Cs3AsSe3 (No. 14), (010) surface; ML-r2SCAN+rVV10; surface energy: 0.26 J/m2
interface of Al0.125Ga0.875As0.75P0.25 with GaP0.0625As0.9375, pseudomorphic on AlP(001); ML-HSE06 + spin-orbit coupling (remark: this method failed a lab check); electron barrier from the first layer into the second: -0.04 eV
SnV2O7 (P21), (100) surface, from the bulk band edges; ML-r²SCAN; ionization potential: 9.34 eV
PdC10N2H8F2Br2 (P-1); ML-r2SCAN+rVV10; hole mass: 8.1 m_e